Approximate values from a learned model for materials that may not exist (not first-principles results).

Crystal & Theory & Remark & Effective work function [eV] \\
\hline
BaMn/a-SiO$_{2}$ gate stack & ML-DFT (r2SCAN) & a learned potential made the glass; this method failed a lab check & 2.8 \\